Tl3AlI6 (Cm); ML-r2SCAN+rVV10; estimated energy band gap 2.84 eV
β-Ba2TiO4(10-1) with a cubic Ar(110) overlayer; ML-r2SCAN+rVV10 with HSE06 band edges; valence band lineup (Ar measured from Ba2TiO4) -4.69 eV
TiRhSb (F-43m), (100) face, from the bulk band edges; ML-DFT-r2SCAN; ionization energy 4.38 eV
NiRhTe4 (P2/m); ML-r2SCAN+rVV10; formation energy from the elements -0.35 eV/atom
Mg7Sb10O18Br8 (P-1); ML-r2SCAN+U+rVV10; formation energy from the elements -1.86 eV/atom
InAgTeS (P-6c2), Eu_Ag, in the growth regime where the defect forms most readily; ML-r2SCAN with HSE06 band edges (remark: further charges may be stable); formation energy with the Fermi level at midgap 0.97 eV
Sr2Al6O11 (Pnnm), N on O's site, in the growth that favours it most; ML-r2SCAN with HSE06 band edges (remark: further charges may be stable); formation energy with the Fermi level at midgap 1.56 eV
monoclinic TaON(11-1) covered by WC-type MoP(10-10); ML-r2SCAN+rVV10 (remark: this method failed a lab check); work of separation 1.24 J/m2
Ti4CoCu (P4/mmm); ML-DFT-r2SCAN; bulk modulus K 139 GPa
Cs4SrBr6 (R-3c); ML-r2SCAN+rVV10; formation energy from the elements -2.16 eV/atom
BaAgVTe3 (P2_1/m); ML-r2SCAN+rVV10; bulk modulus K 40.6 GPa
Sr2InSbO6 (P-3); ML-r2SCANh; high-frequency dielectric constant 3.66